Neural-network predictions for known or invented materials

When Cd₄Zn₉Mn₂Ge₃S₁₈ in P3m1, trigonal is calculated with ML-r2SCAN+rVV10 shifted to the HSE06 gap, the absorption threshold for vertical transitions at α = 10 μm⁻¹ is 3.3 eV.
We ran ML-r2SCAN+rVV10 shifted to the HSE06 gap on Cd3PuTe2F6 in C2/m and found that its absorption threshold for vertical transitions at α = 10 μm⁻¹ is 2.6 eV.
We ran ML-r2SCAN+rVV10 shifted to the HSE06 gap on Cs2SiS4 in R32 and found that its absorption threshold for vertical transitions at α = 10 μm⁻¹ is 4.4 eV.
When RbKI2 in C2/m is calculated with ML-r2SCAN+rVV10 shifted to the HSE06 gap, the absorption threshold for vertical transitions at α = 10 μm⁻¹ is 5.6 eV.
We ran ML-r2SCAN+U+rVV10 shifted to the HSE06 gap on LiCrI4 in P-4m2 and found that its absorption threshold for vertical transitions at α = 10 μm⁻¹ is 2.1 eV.
When CeCdBr₆ in P3̄1m, trigonal is calculated with ML-r2SCAN+rVV10 shifted to the HSE06 gap, the absorption threshold for vertical transitions at α = 10 μm⁻¹ is 2.7 eV.
When C₈H₉AgF₈O₄P in P4/nmm, tetragonal is calculated with ML-r2SCAN+rVV10 shifted to the HSE06 gap, the absorption threshold for vertical transitions at α = 10 μm⁻¹ is 5.3 eV.
When CeYO2S in I4mm is calculated with ML-r2SCAN shifted to the HSE06 gap, the absorption threshold for vertical transitions at α = 10 μm⁻¹ is 4.9 eV.
We ran ML-r2SCAN+rVV10 shifted to the HSE06 gap on C5H5AgO4 in P21 and found that its absorption threshold for vertical transitions at α = 10 μm⁻¹ is 5.7 eV.
When LiSrN in Cmce, orthorhombic is calculated with ML-r2SCAN shifted to the HSE06 gap, the absorption threshold for vertical transitions at α = 10 μm⁻¹ is 2.6 eV.
We ran ML-r2SCAN+rVV10 shifted to the HSE06 gap on SnIBr in Pnma, orthorhombic and found that its absorption threshold for vertical transitions at α = 10 μm⁻¹ is 3.3 eV.
When BaAc₂CdS₅ in I4/mcm, tetragonal is calculated with ML-r2SCAN shifted to the HSE06 gap, the absorption threshold for vertical transitions at α = 10 μm⁻¹ is 3.9 eV.
When CrTeBr in I41md is calculated with ML-r2SCAN+rVV10 shifted to the HSE06 gap, the absorption threshold for vertical transitions at α = 10 μm⁻¹ is 1.8 eV.
When P10H8Br2N2Se2Si in P-1 is calculated with ML-r2SCAN+rVV10 shifted to the HSE06 gap, the absorption threshold for vertical transitions at α = 10 μm⁻¹ is 3.5 eV.
When K₃Na₃Pu₂H₄O₁₂ in P1̄, triclinic is calculated with ML-r2SCAN shifted to the HSE06 gap, the absorption threshold for vertical transitions at α = 10 μm⁻¹ is 3.9 eV.
We ran ML-r2SCAN+rVV10 shifted to the HSE06 gap on C₁₀H₁₁Cl₂NS₂ in Pc, monoclinic and found that its absorption threshold for vertical transitions at α = 10 μm⁻¹ is 3.7 eV.